Estimates for ideal, clean interfaces

Pm-3m NbRh3(111) on Fm-3m Rh(110) | surrogate r2SCAN+rVV10 | interface separation energy: 4.53 J/m2
α-Ga(111) grown on rhombohedral KDyS2(10-14) | surrogate r2SCAN+rVV10 (remark: this method failed a lab check: work of separation) | interface separation energy: 0.83 J/m2
face-centered cubic Pt(111) grown on hexagonal Tc(10-10) | surrogate r2SCAN+rVV10 | interface separation energy: 5.18 J/m2
fcc Cu(111) grown on β-Li3Sb(110) | surrogate r2SCAN+rVV10 (remark: this method failed a lab check: work of separation) | interface separation energy: 1.68 J/m2
monoclinic Nb2Se3(10-1) grown on Chevrel-phase Mo3Te4(10-11) | surrogate r2SCAN+rVV10 | interface separation energy: 0.39 J/m2
delafossite PtCoO2(01-12) grown on orthorhombic Cr3C2(101) | surrogate r2SCAN+rVV10 | interface separation energy: 3.42 J/m2
P4/mmm TaRu(101) on R-3c LaCuO3(11-20) | surrogate r2SCAN+rVV10 | interface separation energy: 5.44 J/m2
MAX-phase Zr2InN(10-10) grown on orthorhombic HfSi2(021) | surrogate r2SCAN+rVV10 | interface separation energy: 1.91 J/m2
P63mc MoN(11-20) on P-3m1 Sb2Te(0001) | surrogate r2SCAN+rVV10 | interface separation energy: 1.36 J/m2
cubic ZrRu(100) grown on cubic antiperovskite K3OI(100) | surrogate r2SCAN+rVV10 (remark: this method failed a lab check: work of separation) | interface separation energy: 1.93 J/m2
tetragonal CoPt(001) grown on CsCl-type TiRe(110) | surrogate r2SCAN+rVV10 | interface separation energy: 5.18 J/m2
orthorhombic IrSi(010) grown on pyrochlore Bi2Ru2O7(111) | surrogate r2SCAN+rVV10 | interface separation energy: 2.75 J/m2